Estimated by a model fitted to DFT

compound	method	remark	ideal work of separation [J m-2]
F-43m NiMnSb(110) on Pnnm InS(100)	ML-estimated r2SCAN+rVV10	this method failed a lab check: work of separation	1.3
NiAl(110) on VN(001) (rock salt structure)	ML-estimated r2SCAN+rVV10	this method has passed no lab check, and failed one on pairs that react	1.56
Mo₂N(100) with a CoAl(110) overlayer	ML-estimated r2SCAN+rVV10	-	3.53
TiAlN₂(001) [rock salt (100)] with an YGe(111) overlayer	ML-estimated r2SCAN+rVV10	-	1.61